According to ML-r2SCAN+rVV10, CsTaNb<sub>2</sub>O<sub>8</sub> (space group P1, #1) has a bulk modulus B of 91 GPa.